Estimates for ideal, clean interfaces

R-3c LaCuO3(11-20) on Cmmm BiTi8O7(010) by surrogate r²SCAN+rVV10 -> separation work 3.56 J m-2
Ta(100) (Im-3m)/HfS2(0001) (P-3m1) by surrogate r²SCAN+rVV10 (remark: this method failed a lab check: work of separation) -> separation work 2.11 J m-2
Nb5Ge3(110) (I4/mcm)/SnTe(110) (Fm-3m) by surrogate r²SCAN+rVV10 (remark: this method failed a lab check: work of separation) -> separation work 2.23 J m-2
PdCu3(111) (Pm-3m)/Ca4As2O(001) (I4/mmm) by surrogate r²SCAN+rVV10 (remark: this method failed a lab check: work of separation) -> separation work 1.55 J m-2
Sm(0001) (P6_3/mmc)/ZnO(10-10) (P6_3mc) by surrogate r²SCAN+rVV10 (remark: this method failed a lab check: work of separation) -> separation work 2.58 J m-2
Nd(0001) (P6_3/mmc)/Cs(110) (Im-3m) by surrogate r²SCAN+rVV10 -> separation work 0.45 J m-2
AuSn(10-10) (P6_3/mmc)/PtP2(100) (Pa-3) by surrogate r²SCAN+rVV10 (remark: this method failed a lab check: work of separation) -> separation work 1.63 J m-2
NbTe4(100) (P4/mcc)/BeF2(10-11) (P3_121) by surrogate r²SCAN+rVV10 (remark: this method failed a lab check: work of separation) -> separation work 0.27 J m-2